Rough figures, taken from calculations and perturbed at random

Compound; Space group; Case; Theory; Remark; Result
HfO2; Pca21; F on O's site next to Mg on Hf's site; approximate hybrid DFT (HSE06); the host may rearrange around F_O–Mg_Hf(+1); trap level Et − Ev (-1/+1) 1.36 eV
wurtzite AlN; -; Ga substitutional on Al adjacent to a Zr substitutional on Al; approximate hybrid DFT (HSE06); -; trap level Et − Ev (-1/0) 5.38 eV